amorphous Al0.5Si0.5O1.11N0.43
functional: ML-r2SCAN with HSE06's shift
remark: a learned potential made the glass; this method failed a lab check
estimated Eg (Tauc): 5.42 eV

amorphous Si0.71B0.12Ba0.12Y0.05O1.09N0.47
functional: ML-r2SCAN with HSE06's shift
remark: a learned potential made the glass; this method failed a lab check
estimated Eg (Tauc): 5.20 eV

amorphous SiO2–Al2O3–Li2O–B2O3 (59.2 mol% SiO2, 22.5 mol% Al2O3, 11.3 mol% Li2O, 7 mol% B2O3)
functional: ML-r2SCAN with HSE06's shift
remark: a learned potential made the glass; this method failed a lab check
estimated Eg (Tauc): 6.66 eV

amorphous SiO2–Nb2O5 (93.6 mol% SiO2, 6.4 mol% Nb2O5)
functional: ML-r2SCAN with HSE06's shift
remark: a learned potential made the glass; this method failed a lab check
estimated Eg (Tauc): 5.22 eV

amorphous Hf0.34Zn0.32Al0.26La0.08O0.46N0.7
functional: ML-r2SCAN with HSE06's shift
remark: a learned potential made the glass; this method failed a lab check
estimated Eg (Tauc): 3.20 eV

amorphous Hf80Sr15Al5 oxide
functional: ML-r2SCAN with HSE06's shift
remark: a learned potential made the glass; this method failed a lab check
estimated Eg (Tauc): 5.55 eV

amorphous Si69Co31 oxynitride with 34% N
functional: ML-r2SCAN with HSE06's shift
remark: a learned potential made the glass; this method failed a lab check
estimated Eg (Tauc): 4.05 eV

amorphous SrO–SiO2–B2O3 (52.4 mol% SrO, 40.6 mol% SiO2, 7 mol% B2O3)
functional: ML-r2SCAN with HSE06's shift
remark: a learned potential made the glass; this method failed a lab check
estimated Eg (Tauc): 5.88 eV

amorphous Ta45Nb44Hf11 oxide
functional: ML-r2SCAN with HSE06's shift
remark: a learned potential made the glass; this method failed a lab check
estimated Eg (Tauc): 4.33 eV

amorphous Sb18Se74S8 (at.%)
functional: ML-r2SCAN with HSE06's shift
remark: a learned potential made the glass; this method failed a lab check
estimated Eg (Tauc): 1.26 eV

amorphous In38Ge27Sb17S18 (at.%)
functional: ML-r2SCAN with HSE06's shift
remark: a learned potential made the glass; this method failed a lab check
estimated Eg (Tauc): 0.27 eV

amorphous As22Sb5S59Ge14
functional: ML-r2SCAN with HSE06's shift
remark: a learned potential made the glass; this method failed a lab check
estimated Eg (Tauc): 2.19 eV

amorphous Ge32Te7Se61 (at.%)
functional: ML-r2SCAN with HSE06's shift
remark: a learned potential made the glass; this method failed a lab check
estimated Eg (Tauc): 1.41 eV

amorphous In36S64 (at.%)
functional: ML-r2SCAN with HSE06's shift
remark: a learned potential made the glass; this method failed a lab check
estimated Eg (Tauc): 1.84 eV

amorphous Ge13As33Se54 (at.%)
functional: ML-r2SCAN with HSE06's shift
remark: a learned potential made the glass; this method failed a lab check
estimated Eg (Tauc): 1.53 eV

amorphous Zr65Ba22Co13 oxide
functional: ML-r2SCAN with HSE06's shift
remark: a learned potential made the glass; this method failed a lab check
estimated Eg (Tauc): 4.62 eV

amorphous Al80Ge16La4 oxide
functional: ML-r2SCAN with HSE06's shift
remark: a learned potential made the glass; this method failed a lab check
estimated Eg (Tauc): 5.31 eV

amorphous Si56B44 oxynitride with 58% N
functional: ML-r2SCAN with HSE06's shift
remark: a learned potential made the glass; this method failed a lab check
estimated Eg (Tauc): 4.80 eV

amorphous Ti40Ta33Sc27 oxide
functional: ML-r2SCAN with HSE06's shift
remark: a learned potential made the glass; this method failed a lab check
estimated Eg (Tauc): 4.31 eV

amorphous ZnO–BaO–Ta2O5–La2O3 (62.5 mol% ZnO, 23.9 mol% BaO, 8.5 mol% Ta2O5, 5.1 mol% La2O3)
functional: ML-r2SCAN with HSE06's shift
remark: a learned potential made the glass; this method failed a lab check
estimated Eg (Tauc): 3.78 eV

amorphous Ti80C20 oxide
functional: ML-r2SCAN with HSE06's shift
remark: a learned potential made the glass; this method failed a lab check
estimated Eg (Tauc): 4.02 eV

amorphous Hf0.34Si0.22Al0.23Zr0.21O1.64N0.16
functional: ML-r2SCAN with HSE06's shift
remark: a learned potential made the glass; this method failed a lab check
estimated Eg (Tauc): 4.64 eV

amorphous HfO2–Na2O–ZrO2–SiO2 (43.2 mol% HfO2, 13.6 mol% Na2O, 25 mol% ZrO2, 18.2 mol% SiO2)
functional: ML-r2SCAN with HSE06's shift
remark: a learned potential made the glass; this method failed a lab check
estimated Eg (Tauc): 5.53 eV

amorphous Sr0.75Si0.25O0.88N0.25
functional: ML-r2SCAN with HSE06's shift
remark: a learned potential made the glass; this method failed a lab check
estimated Eg (Tauc): 3.34 eV

amorphous Zr43Co26Bi24Y7 oxide
functional: ML-r2SCAN with HSE06's shift
remark: a learned potential made the glass; this method failed a lab check
estimated Eg (Tauc): 3.85 eV

amorphous Ge12As22Se66 (at.%)
functional: ML-r2SCAN with HSE06's shift
remark: a learned potential made the glass; this method failed a lab check
estimated Eg (Tauc): 1.70 eV

amorphous Ge18Se50S32 (at.%)
functional: ML-r2SCAN with HSE06's shift
remark: a learned potential made the glass; this method failed a lab check
estimated Eg (Tauc): 1.92 eV

amorphous SnO2–Ga2O3–In2O3–ZnO (53.6 mol% SnO2, 17 mol% Ga2O3, 13.7 mol% In2O3, 15.7 mol% ZnO)
functional: ML-r2SCAN with HSE06's shift
remark: a learned potential made the glass; this method failed a lab check
estimated Eg (Tauc): 2.35 eV

amorphous B2O3–SnO2 (90.5 mol% B2O3, 9.5 mol% SnO2)
functional: ML-r2SCAN with HSE06's shift
remark: a learned potential made the glass; this method failed a lab check
estimated Eg (Tauc): 6.28 eV

amorphous Si0.81Y0.13Mg0.06O1.14N0.49
functional: ML-r2SCAN with HSE06's shift
remark: a learned potential made the glass; this method failed a lab check
estimated Eg (Tauc): 5.20 eV

amorphous Sn59Si21Zn20 oxide
functional: ML-r2SCAN with HSE06's shift
remark: a learned potential made the glass; this method failed a lab check
estimated Eg (Tauc): 2.73 eV

amorphous SnO2-In2O3 (molar ratio 94.2:5.8)
functional: ML-r2SCAN with HSE06's shift
remark: a learned potential made the glass; this method failed a lab check
estimated Eg (Tauc): 2.14 eV